1. Ag2HgGeSe4 (I-42m), Ag and Hg on each other's sites, charge: 0: ML-r²SCAN+rVV10 energy to exchange two nearby atoms 0.1 eV
2. ScPTe (Immm, No. 71), (P_Te + Te_P) defect complex, charge: 0: ML-r²SCAN energy to exchange two nearby atoms 1.1 eV
3. SmMnGe (Pmmm, No. 47), (Mn_Ge + Ge_Mn) defect complex, charge: 0: ML-r²SCAN energy to exchange two nearby atoms 2.1 eV
4. Li<sub>5</sub>Ca<sub>2</sub>Zn<sub>12</sub> (R-3m, No. 166), (Zn_Li + Li_Zn) defect complex, charge: 0: ML-r²SCAN energy to exchange two nearby atoms 0.3 eV
5. PO(SbO<sub>4</sub>) (Pnma, No. 62), (Sb_P + P_Sb) defect complex, charge: 0: ML-r²SCAN energy to exchange two nearby atoms 3.5 eV
6. Hf<sub>6</sub>Na<sub>5</sub> (Ibam, No. 72), (Na_Hf + Hf_Na) defect complex, charge: 0: ML-r²SCAN energy to exchange two nearby atoms 0.9 eV
7. CdFeGe (P4/nmm, No. 129), (Fe_Cd + Cd_Fe) defect complex, charge: 0: ML-r²SCAN energy to exchange two nearby atoms 1.4 eV
8. Sr<sub>3</sub>Ag<sub>5</sub> (Cmcm, No. 63), (Ag_Sr + Sr_Ag) defect complex, charge: 0: ML-r²SCAN energy to exchange two nearby atoms 2.0 eV
9. Ir<sub>3</sub>RuO<sub>8</sub> (Immm, No. 71), (Ru_Ir + Ir_Ru) defect complex, charge: 0: ML-r²SCAN energy to exchange two nearby atoms 0.0 eV
10. NiFe2Se4 (C2/m), Fe and Ni on each other's sites, charge: 0: ML-r²SCAN energy to exchange two nearby atoms 0.3 eV
11. cubic LaInO<sub>3</sub>, (O_In + In_O) defect complex, charge: 0: ML-r²SCAN energy to exchange two nearby atoms 6.7 eV
12. GeGa (Pm-3m, No. 221), (Ge_Ga + Ga_Ge) defect complex, charge: 0: ML-r²SCAN energy to exchange two nearby atoms 0.3 eV
13. CuCa<sub>2</sub>WO<sub>6</sub> (P2<sub>1</sub>/c, No. 14), (Cu_Ca + Ca_Cu) defect complex, charge: 0: ML-r²SCAN energy to exchange two nearby atoms 1.5 eV
14. CaY<sub>2</sub>Te<sub>4</sub> (Cmcm, No. 63), (Ca_Te + Te_Ca) defect complex, charge: 0: ML-r²SCAN+rVV10 energy to exchange two nearby atoms 5.4 eV
15. SrSeO3 (P21/c), Sr and Se on each other's sites, charge: 0: ML-r²SCAN energy to exchange two nearby atoms 4.4 eV
16. ScCoSi<sub>4</sub> (Pbam, No. 55), (Si_Co + Co_Si) defect complex, charge: 0: ML-r²SCAN energy to exchange two nearby atoms 2.4 eV